Estimated by a model fitted to DFT

Compound, Symmetry, System, Method, Remark, Result
sapphire (aluminium oxide), -, carbon-arsenic pair (C_i–As_O), surrogate HSE06 hybrid DFT, -, association energy for As_O^1- + C_i^0 -> (As_O-C_i)^1- (> 0 is attractive) 1.46 eV
zinc-blende boron nitride, -, titanium-aluminum pair (TiB–AlB), surrogate HSE06 hybrid DFT, -, association energy for Fermi energy at mid-gap (> 0 is attractive) -0.02 eV
β-gallia, #12, copper-lanthanum pair (Cu_i–La_Ga), surrogate HSE06 hybrid DFT, -, association energy for La_Ga^0 + Cu_i^1+ -> (La_Ga-Cu_i)^1+ (> 0 is attractive) 0.2 eV
wurtzite AlN, P63mc, W on Al's site next to Zr on Al's site, ML-HSE06 hybrid DFT, -, association energy for W_Al^0 + Zr_Al^1+ -> (W_Al-Zr_Al)^1+ (> 0 is attractive) 0.49 eV
monoclinic hafnium dioxide, -, fluorine-rhenium pair (F_i–Re_Hf), ML-estimated HSE06 hybrid DFT, shallow levels aren't counted, E_c − ε(0/1−) 1.77 eV
m-zirconium oxide, -, fluorine-tin pair (F_i–Sn_Zr), ML-HSE06 hybrid DFT, -, association energy for neutral pair from neutral constituents (> 0 is attractive) 0.06 eV
α-quartz silicon dioxide, #154, interstitial vanadium atom adjacent to carbon incorporated on the oxygen sublattice, ML-HSE06 hybrid DFT, shallow levels aren't counted, ε(2+/1+) − E_v 1.54 eV
C-type yttrium(III) oxide, -, copper-zinc pair (Cu_i–Zn_Y), surrogate HSE06 hybrid DFT, -, association energy for Zn_Y^1- + Cu_i^1+ -> (Zn_Y-Cu_i)^0 (> 0 is attractive) 1.03 eV
gallium(III) nitride, -, sodium-lanthanum pair (Na_i–La_Ga), ML-HSE06 hybrid DFT, -, association energy for Fermi energy at the valence band edge (> 0 is attractive) 0 eV
4H-carborundum, #186, aluminum-aluminum pair (AlSi–AlSi), ML-predicted HSE06 hybrid DFT, -, association energy for Al_Si^0 + Al_Si^0 -> (Al_Si-Al_Si)^0 (> 0 is attractive) 0.23 eV
InGaZnO4, P2/m, "Li on Zn's site next to P on Zn's site, an ordered alloy", surrogate HSE06 hybrid DFT, -, association energy for neutral pair from neutral constituents (> 0 is attractive) 2.96 eV
anatase TiO2, I41/amd, "Te on O's site next to interstitial vanadium (V, which isn't a vacancy)", ML-HSE06 hybrid DFT, -, association energy for Te_O^2+ + vanadium_i^3+ -> (Te_O-vanadium_i)^5+ (> 0 is attractive) -0.28 eV
ordered Hf0.5Zr0.5O2, #7, "cobalt-aluminum pair (Co_i–Al_Zr), atomically ordered alloy", ML-estimated HSE06 hybrid DFT, -, association energy for Al_Zr^0 + Co_i^4+ -> (Al_Zr-Co_i)^4+ (> 0 is attractive) 1.33 eV
bixbyite indium sesquioxide, #206, sulfur-phosphorus pair (SO–PIn), estimated HSE06 hybrid DFT, -, association energy for P_In^2+ + S_O^4+ -> (P_In-S_O)^6+ (> 0 is attractive) -0.43 eV
diamond (carbon), -, manganese-beryllium pair (Mn_i–Be_C), estimated HSE06 hybrid DFT, -, association energy for Be_C^2- + Mn_i^1+ -> (Be_C-Mn_i)^1- (> 0 is attractive) 3.71 eV
beta-trisilicon tetranitride, -, chromium-phosphorus pair (Cr_i–P_Si), ML-HSE06 hybrid DFT, shallow levels aren't counted, E_c − ε(1−/2−) 0.82 eV